Calculated results with some random noise added

According to approximate HSE06, C_O bound to a nearest-neighbour O vacancy in charge state 0 in tetragonal SrTiO3 has a hopping barrier for long-range diffusion (in all three dimensions) of 2.14 eV.
According to approximate HSE06, the La_Hf-P_Si pair in hafnon, HfSiO4 has a neutral binding energy of 5.86 eV.
At the approximate r2SCAN level, vacancy-mediated In_Ti (V_Ti partner) in TiN (rock-salt) shows a kinetic barrier to long-range diffusion (in all three dimensions) of 3.69 eV.
At the approximate HSE06 level, the Nb_Hf-Si_Hf pair in baddeleyite-type HfO2 shows a binding energy at E_F = the host's own trapped hole's level of 0.3 eV.